Please note that all values here are machine-learned estimates of the indicated method's results, not actual calculations or measurements. Some random noise has been added.

At the ML-DFT-r2SCAN level, the film-substrate work of separation (including relaxation, with the impurity remaining on the surface where it is more stable) for the Au(001)/Pd2Si(0001) (Fe2P structure) interface after the addition of phosphorus at 1.15 monolayer coverage (remark: not checked against measurements) is 1.14 J/m2.
Property: binding energy (positive if they attract) (between neutral defects); system: a defect pair of Bi on the S site and Mo in an interstitial position (Bi$_\text{S}$–Mo$_\text{i}$) in zinc-blende ZnS (F$\bar{4}$3m); ML-DFT-HSE06 value: about 3.6 eV.
Using ML-DFT-r2SCAN, we find that the dopant segregation energy (positive if the dopant prefers the semiconductor interior to every interface site) for an interface between Bi (arsenic type) and Ge(001) containing substitutional bismuth (remark: an idealized interface) is about -1.0 eV.
We report the ML-r2SCAN+rVV10 film-substrate work of separation (including relaxation, with the impurity remaining on the surface where it is more stable) for Ag(001)/MoO2(100) (tugarinovite structure) with hydrogen at a dose of 1.0e15 cm^-2 between film and substrate (remark: this method has passed no lab check, and failed one on pairs that react) as about 1.2 J/m2.
The ML-DFT-r2SCAN functional places the separation energy per unit area (after relaxation, impurity kept on the side that minimizes the energy) for NiAl(110) on VC(001) (rock salt structure) with oxygen at a coverage of 1/2 ML between them (remark: not checked against measurements) at 0.28 J/m2.
Our ML-DFT-r2SCAN estimate of the best-site segregation energy for an interstitial platinum atom sitting between the RhGa film and the Si(001) surface (remark: an idealized interface) is about -2.8 eV.
The ML-DFT-HSE06 number for the stepwise interstitial binding energy of diamond-cubic Ge (Fd-3m) containing a single carbon interstitial attached to a monovacancy with four Zn substituted in its first shell (remark: all defects neutral) is 2.50 eV.
Estimated segregation energy (minimum dopant energy over interface sites minus its energy within the semiconductor) for indium on the Si sublattice placed at the a-Al2Hf2O7-on-Si(001) interface (remark: an idealized interface; a learned potential made the glass) (ML-DFT-r2SCAN): -0.2 eV.
The ML-r2SCAN+rVV10 result for the work of adhesion (energy per area to part the interface into relaxed surfaces, leaving the impurity where the energy is lower) of Bi(0001) on LaScO3(010) (orthorhombic perovskite structure) with fluorine at 0.43 monolayer coverage where the two meet (remark: this method failed a lab check: a work of adhesion's change between two substrates) is about 0.62 J/m2.
Estimated complex binding energy for neutral defects (positive if bound) for H on S's site next to interstitial Mn in zinc-blende ZnS (F-43m) (ML-DFT-HSE06): 3.4 eV.
